Machine-learning estimates for possibly hypothetical materials.

ML-r²SCAN gives tetragonal Ag2BeS4Sn (I-42m) a highest infrared intensity among the vibrational modes of 1331 km/mol. ML-r²SCAN predicts that rhombohedral Sn6Zr7 (R-3m) has a ⟨ε2^inter⟩ (800–2500 nm) of 37. ML-r²SCAN predicts that tetragonal BiCrFeO6 (P4_2nm) has a separation of the two highest valence bands in the VBM spin channel of 0.00 eV. ML-r²SCAN+SOC gives trigonal AgBr8CsSc2 (P-3) a conduction-band spin splitting of 0 meV.